Surrogate-model predictions

1. I4/mmm Bi2O2Te(103) on Pm-3m BaSnO3(110): estimated r²SCAN+rVV10 work of separation per unit area 1.1 J/m²
2. film of L12 NbRh3(111) on body-centered tetragonal indium(110): estimated r²SCAN+rVV10 work of separation per unit area 3 J/m²
3. film of α-Pa(110) on L12 ThRh3(100): estimated r²SCAN+rVV10 work of separation per unit area 6.4 J/m²
4. Cmcm ZrSi2(021) on P-3m1 Ag2F(10-10): estimated r²SCAN+rVV10 work of separation per unit area 2.1 J/m²